Learned estimates of DFT results (not first-principles results):

Cs2Li2PuS4 (space group C2/m) | ML-DFT-HSE06 | predicted bandgap energy 1.8 eV
C3H13Cl2N3OPt (space group P-1) | ML-DFT-HSE06 | predicted bandgap energy 4.0 eV
tetragonal NaBeCdSi₂P₆ (space group I4̄2m) | ML-DD-r2SCANH with spin-orbit coupling | predicted bandgap energy 1.6 eV
trigonal SrLa₅Cr₅TiO₁₈ (space group P3) | ML-DFT-HSE06 | predicted bandgap energy 3.8 eV
tetragonal Nb₄Pt₅Ge₅ (space group I4̄) | ML-DFT-HSE06 | predicted bandgap energy 1.4 eV
tetragonal Ca₂MnLi₃As₄ (space group P4̄m2) | ML-DFT-HSE06 | predicted bandgap energy 0.0 eV
monoclinic ordered CaSnSb₁.₈₇₅As₀.₁₂₅ (space group C2) | ML-HSEsol | predicted bandgap energy 0.7 eV
trigonal Na₃V₂Sb₃S₃O₈ (space group P3m1) | ML-DFT-HSE06 | predicted bandgap energy 2.1 eV
monoclinic Gd₂WO₆ (space group C2/c) | ML-DFT-HSE06 | predicted bandgap energy 4.2 eV
hexagonal BaCa₃ReN₅ (space group P6₃/m) | ML-DFT-HSE06 | predicted bandgap energy 2.6 eV
Hf2Se3Te (space group Immm) | ML-DFT-HSE06 | predicted bandgap energy 0.5 eV
Mg8HgCu23Se32 (space group P-42m) | ML-HSEsol | predicted bandgap energy 0.0 eV
monoclinic GdSc₄Al₂RhO₁₂ (space group Cc) | ML-DFT-HSE06 | predicted bandgap energy 4.0 eV
orthorhombic SrSc₂Te₄ (space group Pnma) | ML-DFT-HSE06 | predicted bandgap energy 1.1 eV
triclinic Y₂MgNSe₂F (space group P1̄) | ML-DFT-HSE06 | predicted bandgap energy 3.1 eV
monoclinic K₅TiVOF₁₂ (space group Cm) | ML-DFT-HSE06 | predicted bandgap energy 4.1 eV
tetragonal BiAl₂Se₄ (space group P4/nnc) | ML-DFT-HSE06 | predicted bandgap energy 3.0 eV
tetragonal gallium oxide chloride (GaOCl) (space group P4₁2₁2) | ML-GW (G₀W₀@r2SCAN) | predicted bandgap energy 6.3 eV
monoclinic NbSbO₅ (space group C2/c) | ML-DFT-HSE06 | predicted bandgap energy 3.8 eV
tetragonal PSiBa₂ (space group I4̄m2) | an ML model of an optimally tuned hybrid with spin-orbit coupling | predicted bandgap energy 0.9 eV
tetragonal Mg₆Mn₆C₂Se₄O₃ (space group P4̄) | ML-DFT-HSE06 | predicted bandgap energy 1.1 eV
orthorhombic lanthanum(III) tungstate (La₂W₃O₁₂) (space group Pbcn) | ML-DFT-HSE06 | predicted bandgap energy 6.3 eV
monoclinic LiGeSeS (space group P2₁/c) | ML-DFT-HSE06 | predicted bandgap energy 2.4 eV
orthorhombic RbLaCdTe₃ (space group Cmcm) | ML-DFT-HSE06 | predicted bandgap energy 2.3 eV